Surrogate-model predictions

| crystal | symmetry | system | theory | remark | transition level above valence band (+1/0) [eV] |
|---|---|---|---|---|---|
| monoclinic HfO2 | P21/c | one Li atom in an interstitial position immediately neighbouring the O monovacancy | estimated HSE06 | shallow levels aren't counted | 4.76 |